# Approximate values from a learned model for possibly hypothetical materials (not calculations)

ML-r²SCAN+rVV10 with HSE06 band edges run on HgCd2Te2S [Cmc21], Sc on S's site (remark: further charges may be stable) finished: (0/-) thermodynamic transition level above the valence band edge = 0.91 eV